# Estimates from a network trained on simulations for possibly hypothetical materials (not calculations)

ML-r2SCAN+rVV10 predicts that In4Ga2Bi3 (space group P-1, No. 2) has an estimated bandgap energy of 0.00 eV. ML-r2SCAN meta-GGA predicts that NaB2CuO6 (space group P21/c, No. 14) has an estimated bandgap energy of 0.96 eV. ML-r2SCAN meta-GGA predicts that IrPd2Bi6 (space group P-31m, No. 162) has an estimated bandgap energy of 0.00 eV. ML-r2SCAN meta-GGA predicts that Sr4Ga3H2S11 (space group Cc, No. 9) has an estimated bandgap energy of 2.03 eV. ML-r2SCAN meta-GGA gives SrPd9Pt3 (space group C2/m, No. 12) an estimated bandgap energy of 0.00 eV. ML-r2SCAN+rVV10 gives Cu2SnSb2S (space group Imm2, No. 44) an estimated bandgap energy of 0.00 eV. ML-r2SCAN meta-GGA predicts that YZn10In (space group Pmmm, No. 47) has an estimated bandgap energy of 0.00 eV. ML-r2SCAN meta-GGA gives Y3Rh2V2O4 (space group I4/mmm, No. 139) an estimated bandgap energy of 0.00 eV.